Rough figures, taken from calculations and perturbed at random

crystal & symmetry & system & theory & remark & result \\
\hline
4H-SiC & - & complex formed by gallium incorporated on the silicon sublattice and a carbon vacancy & approximate HSE06 & - & E_bind (positive = bound) for Ga_Si⁻ + V_C⁺ → (Ga_Si-V_C)⁰ 1.19 eV \\
beta-Ga2O3 & C2/m & Cl on O's site next to Sn on Ga's site & approximate HSE06 & - & E_bind (positive = bound) for Cl_O⁺ + Sn_Ga⁺ → (Cl_O-Sn_Ga)²⁺ -1.06 eV \\
Si2N2O & Cmc21 & N on O's site next to N on O's site & approximate HSE06 & - & E_bind (positive = bound) for N_O⁰ + N_O⁰ → (N_O-N_O)⁰ 0.82 eV \\
HfSiO4 & I41/amd & B on Si's site next to Ti on Hf's site & approximate HSE06 & the host may rearrange around B_Si–Ti_Hf(+2) & E_bind (positive = bound) for B_Si⁺ + Ti_Hf⁺ → (B_Si-Ti_Hf)²⁺ 0.58 eV \\
zinc blende GaAs & - & complex formed by beryllium incorporated on the gallium sublattice and antisite gallium on the arsenic sublattice & approximate HSE06 & - & E_bind (positive = bound) for Be_Ga⁻ + Ga_As⁰ → (Be_Ga-Ga_As)⁻ 0.48 eV \\
h-BN & P63/mmc & Be on B's site next to C on B's site & approximate HSE06 & - & E_bind (positive = bound) for Fermi energy at the valence band edge 0.88 eV \\
wurtzite ZnO & - & complex formed by silver incorporated on the zinc sublattice and interstitial hydrogen & approximate HSE06 & - & E_bind (positive = bound) for Fermi energy at the valence band edge 0.61 eV \\
zinc-blende AlAs & F-43m & Si on Al's site next to Si on Al's site & approximate HSE06 & - & E_bind (positive = bound) for neutral pair from neutral constituents 0.64 eV \\
α-Al2O3 & R-3c & N on O's site next to Y on Al's site & approximate HSE06 & - & E_bind (positive = bound) for Fermi energy at mid-gap -0.41 eV \\
monoclinic HfO2 & - & complex formed by zirconium incorporated on the hafnium sublattice and interstitial hydrogen & approximate HSE06 & - & E_bind (positive = bound) for Zr_Hf⁰ + H_i⁻ → (Zr_Hf-H_i)⁻ 0.16 eV \\
low quartz (SiO2) & - & complex formed by gallium incorporated on the silicon sublattice and sulfur incorporated on the oxygen sublattice & approximate HSE06 & Ga_Si–S_O(+3) has rearranged away from the named sites; Ga_Si–S_O(+3) may not be converged; S_O(+2) may not be converged; the host may rearrange around S_O(+2) & E_bind (positive = bound) for Ga_Si⁺ + S_O²⁺ → (Ga_Si-S_O)³⁺ 4.32 eV \\
monoclinic ZrO2 & - & complex formed by germanium incorporated on the zirconium sublattice and tantalum incorporated on the zirconium sublattice & approximate HSE06 & some electrons of Ge_Zr–Ta_Zr(-2) may be the host's own & E_bind (positive = bound) for Ge_Zr²⁻ + Ta_Zr⁰ → (Ge_Zr-Ta_Zr)²⁻ -0.24 eV \\
InGaZnO4 & P2/m & Sn on In's site next to a vacancy of Ga, an ordered alloy & approximate HSE06 & Sn_In–v_Ga(+2) can rearrange into a lower defect; the host may rearrange around Sn_In–v_Ga(+2); the host may rearrange around v_Ga(0); v_Ga can rearrange into a lower defect & E_bind (positive = bound) for Sn_In⁺ + V_Ga⁰ + h⁺ → (Sn_In-V_Ga)²⁺ 0.7 eV \\
Cu2O & Pn-3m & Cl on O's site next to Mg on Cu's site & approximate HSE06 & Cl_O–Mg_Cu can rearrange into a lower defect; the host may rearrange around Cl_O(-1); the host may rearrange around Mg_Cu(-1) & E_bind (positive = bound) for Fermi energy at the conduction band edge 0.62 eV \\
HfZrO4 (hafnium zirconium oxide) & Pc, monoclinic & complex formed by aluminum incorporated on the zirconium sublattice and scandium incorporated on the hafnium sublattice, ordered alloy structure & approximate HSE06 & the host may rearrange around Al_Zr–Sc_Hf(0); Al_Zr–Sc_Hf can rearrange into a lower defect & E_bind (positive = bound) for neutral pair from neutral constituents 1.47 eV \\
wurtzite GaN & - & complex formed by aluminum incorporated on the gallium sublattice and interstitial lithium & approximate HSE06 & - & E_bind (positive = bound) for neutral pair from neutral constituents -0.08 eV \\